Estimated by a model fitted to DFT

Q: What does surrogate DFT (r2SCAN) give for oxygen-vacancy-assisted migration of oxygen-site tellurium in HfO2 (hafnium(IV) oxide) (#14) (monoclinic, charge state 0)?
A: The migration barrier is 3.4 eV.

Q: What does estimated hybrid DFT (HSE06) give for the titanium–bismuth complex (Ti_Si–Bi_C) in 4H-carborundum (#186)?
A: The E_bind for neutral pair from neutral constituents (isolated defects minus complex) is 1.1 eV.